Estimated by a model fitted to DFT

{"compound": "monoclinic hafnia", "space_group": "P2₁/c", "system": "W–Na defect pair (W_Hf–Na_Hf)", "method": "estimated HSE06", "remark": "shallow levels aren't counted", "transition level ε(+2/+1) measured from the VBM [eV]": 0.44}
{"compound": "diamond cubic silicon", "system": "Na–C defect pair (Naᵢ–Cᵢ)", "method": "surrogate HSE06", "remark": "shallow levels aren't counted", "transition level ε(+1/0) measured from the VBM [eV]": 0.59}
{"compound": "4H-SiC", "space_group": "P63mc", "system": "interstitial Co next to interstitial N", "method": "ML-HSE06", "remark": "shallow levels aren't counted", "transition level ε(+2/+1) measured from the VBM [eV]": 0.44}
{"compound": "quartz (silicon dioxide)", "space_group": "P3₂21", "system": "Fe–vacancy defect pair (Feᵢ–V_O)", "method": "ML-estimated HSE06", "remark": "shallow levels aren't counted", "transition level ε(-1/-2) measured from the VBM [eV]": 7.78}
{"compound": "alpha-aluminum oxide", "system": "Ge–Ag defect pair (Ge_Al–Ag_Al)", "method": "ML-estimated HSE06", "remark": "shallow levels aren't counted", "transition level ε(0/-1) measured from the VBM [eV]": 1.78}
{"compound": "c-boron nitride", "system": "W–Ge defect pair (W_B–Ge_B)", "method": "ML-estimated HSE06", "remark": "shallow levels aren't counted", "transition level ε(+3/+2) measured from the VBM [eV]": 1.78}
{"compound": "beta-gallium(III) oxide", "space_group": "C2/m", "system": "N–Mo defect pair (Nᵢ–Mo_Ga)", "method": "estimated HSE06", "remark": "shallow levels aren't counted", "transition level ε(+2/+1) measured from the VBM [eV]": 1.88}